Estimates from a network trained on simulations for real and hypothetical materials (not first-principles results).

Y$_{0.46}$Mg$_{0.28}$Ge$_{0.26}$O$_{x}$ glass; an ML model of a learned potential; density: 4.4 g/cm³
glassy silicon titanium yttrium oxynitride (Ti/(Si+Ti+Y) = 0.09, Y/(Si+Ti+Y) = 0.05, N/(N+O) = 0.06); an ML model of a learned potential; density: 2.4 g/cm³